Crystal; Theory; Remark; Gravimetric density [g cm⁻³]
amorphous Hf46Y31Ta23 oxide; ML-r2SCAN+rVV10; a learned potential made the glass; 8.0